Surrogate-model predictions

F-43m InP(110) deposited on I4/mmm Bi<sub>2</sub>O<sub>2</sub>Te(112) / ML-predicted r2SCAN+rVV10 / W<sub>sep</sub> 0.71 J m⁻²
P4<sub>2</sub>/mnm ZnF<sub>2</sub>(101) deposited on Pnma CaSnO<sub>3</sub>(010) / ML-predicted r2SCAN+rVV10 / W<sub>sep</sub> 0.99 J m⁻²
I4/mmm VNi<sub>3</sub>(112) deposited on Pnma NiGe(101) / ML-predicted r2SCAN+rVV10 / W<sub>sep</sub> 3.9 J m⁻²
P2<sub>1</sub>/c Ca<sub>3</sub>WO<sub>6</sub>(001) deposited on F-43m LiAlGe(110) / ML-predicted r2SCAN+rVV10 / W<sub>sep</sub> 1.11 J m⁻²
Fm-3m HfN(100) deposited on Pm-3m MgPd(100) / ML-predicted r2SCAN+rVV10 / W<sub>sep</sub> 3.33 J m⁻²
P4/nmm TaMoN(001) deposited on R3m Ga<sub>3</sub>PO<sub>7</sub>(11-20) / ML-predicted r2SCAN+rVV10 (remark: this method failed a lab check: work of separation) / W<sub>sep</sub> 2.18 J m⁻²
I4/mcm CoSn2(100) on P63/mmc Tb(0001) / ML-predicted r2SCAN+rVV10 / W<sub>sep</sub> 3.11 J m⁻²
P4<sub>2</sub>/mnm MoO<sub>2</sub>(100) deposited on C2/c LaNbO<sub>4</sub>(22-1) / ML-predicted r2SCAN+rVV10 (remark: this method failed a lab check: work of separation) / W<sub>sep</sub> 1.4 J m⁻²
Pnma PtSi(100) deposited on P4/mmm MnPt(001) / ML-predicted r2SCAN+rVV10 / W<sub>sep</sub> 3.55 J m⁻²
P4/mbm Hf<sub>3</sub>Ge<sub>2</sub>(110) deposited on Pnma Ni<sub>2</sub>Si(001) / ML-predicted r2SCAN+rVV10 / W<sub>sep</sub> 4.72 J m⁻²
P-6m2 MoP(10-10) on C2/c MgGeO3(110) / ML-predicted r2SCAN+rVV10 (remark: this method failed a lab check: work of separation) / W<sub>sep</sub> 0.6 J m⁻²
P4/mmm PdHg(101) deposited on R-3 ZnPtF<sub>6</sub>(01-12) / ML-predicted r2SCAN+rVV10 (remark: this method failed a lab check: work of separation) / W<sub>sep</sub> 0.75 J m⁻²
Im-3m Ta(110) deposited on P4/mmm CuAu(101) / ML-predicted r2SCAN+rVV10 / W<sub>sep</sub> 3.94 J m⁻²
P6<sub>4</sub>22 TaSi<sub>2</sub>(0001) deposited on P6<sub>3</sub>/mmc Hf(0001) / ML-predicted r2SCAN+rVV10 / W<sub>sep</sub> 4.57 J m⁻²
R-3 NiTiO3(0001) on P4mm PbTiO3(100) / ML-predicted r2SCAN+rVV10 / W<sub>sep</sub> 1.71 J m⁻²
Pm-3m YMg(100) on P63/mmc Ta3AlC2(0001) / ML-predicted r2SCAN+rVV10 / W<sub>sep</sub> 3.11 J m⁻²